{"formula": "SrZnS₂", "sg": "P6₃mc, no. 186", "xc": "ML-r²SCAN", "static dielectric constant": 11}
{"formula": "P-31c Ti₆O(10-10) deposited on I4₁/amd NbBO₄(100)", "xc": "ML-r2SCAN+rVV10 with HSE06 band edges", "remark": "this method failed a lab check", "electron barrier [eV]": 0.5}
{"formula": "non-crystalline Si₂₇.₂Al₈.₄Y₁.₁O₅₂.₅N₁₀.₈", "xc": "ML-r²SCAN", "remark": "a learned potential made the glass", "formation energy [eV/atom]": -2.6}
{"formula": "SrSnGe", "sg": "R-3m, no. 166", "case": "(01-18) facet", "xc": "ML-r2SCAN+rVV10", "surface energy [J/m²]": 0.7}
{"formula": "MoRu₇", "sg": "P-6m2, no. 187", "xc": "ML-r²SCAN", "plasma frequency [eV]": 6.2}
{"formula": "GaN/a-Al₀.₇In₀.₃O₀.₉₁N₀.₃₉ interface", "xc": "ML-r2SCAN with hybrid band edges", "remark": "a learned potential made the glass; this method failed a lab check", "electron barrier [eV]": 0.0}
{"formula": "amorphous Hf83La17 oxynitride with 7% N", "xc": "ML-r2SCAN with HSE06's shift", "remark": "a learned potential made the glass; this method failed a lab check", "estimated Tauc gap [eV]": 4.5}
{"formula": "Ni₂C", "sg": "Pm, no. 6", "case": "(11-2) facet", "xc": "ML-r²SCAN", "work function [eV]": 5.1}
{"formula": "CsPd₂As₂", "sg": "I4/mmm, no. 139", "xc": "ML-r²SCAN", "bulk modulus [GPa]": 35}
{"formula": "RbCuHfSe3", "sg": "Cmcm", "case": "Se vacancy, in the growth that favours it most", "xc": "ML-r2SCAN+rVV10 with HSE06 band edges", "remark": "further charges may be stable", "formation energy with Fermi level in mid gap [eV]": 1.9}
{"formula": "Rb₅Tl₅In₂Cl₆F₆", "sg": "P6₃, no. 173", "xc": "ML-r2SCAN+rVV10", "hole mass [m_e]": 3}
{"formula": "Co₂TaSbO₆", "sg": "R3, no. 146", "case": "at T = 300 K", "xc": "ML-r2SCAN+U", "isotopically pure lattice thermal conductivity [W/(m K)]": 4}
{"formula": "crystalline Tl₃ScN₄ in contact with a-ZrO₂", "xc": "ML-r²SCAN", "remark": "a learned potential made the glass; this method failed a lab check", "effective work function [eV]": 4.1}
{"formula": "AgCoO₂", "sg": "R-3m, no. 166", "case": "(01-15) facet, from the bulk band edges", "xc": "ML-HSE", "ionization energy [eV]": 5.8}
{"formula": "I-42d MgSiAs₂(001) with a R-3c Ni₃C(10-14) overlayer", "xc": "ML-r2SCAN+rVV10", "remark": "this method failed a lab check", "work of separation [J/m²]": 3.1}
{"formula": "Sr₂Cu₂Tc₂O₇", "sg": "P1, no. 1", "xc": "ML-r2SCAN+U, with HSE06's ε∞", "static dielectric constant": 18}
{"formula": "Ti₂PtCu₃Sb₄", "sg": "P-4m2, no. 115", "xc": "ML-r²SCAN", "plasma frequency [eV]": 3.3}
{"formula": "Fm-3m Co₂FeAl(110) deposited on P-4m2 Si₃Ge(112) [diamond structure (110)]", "xc": "ML-r2SCAN+rVV10 with HSE06 band edges", "remark": "this method failed a lab check", "electron barrier [eV]": 0.3}
{"formula": "W₂Ru₁₂P₇", "sg": "P-6, no. 174", "case": "interchange of one W atom and one Ru atom, charge: 0", "xc": "ML-r²SCAN", "energy to exchange two nearby atoms [eV]": 0.5}
{"formula": "Mn₂TeCl₂", "sg": "P6₃/mmc, no. 194", "xc": "ML-r2SCAN and r2SCAN+rVV10", "static dielectric constant": 12}
{"formula": "AlGaSb₂(110) contacted by Fe", "xc": "ML-r2SCAN with HSE06 band edges", "remark": "this method failed a lab check", "electron barrier [eV]": 0.4}
{"formula": "SrMgAgSi2", "sg": "I-4m2", "xc": "ML-r²SCAN", "plasma frequency [eV]": 4.3}
{"formula": "Ba7Hg2Zn4Hf4O21", "sg": "Cmmm", "xc": "ML-DD-RSH-CAM with spin-orbit coupling", "estimated band gap [eV]": 4.1}
{"formula": "R-3 Ba₂BiSbO₆(10-14) with a F-43m TbNiSb(110) overlayer", "xc": "ML-r2SCAN+rVV10", "remark": "this method failed a lab check", "work of separation [J/m²]": 1.9}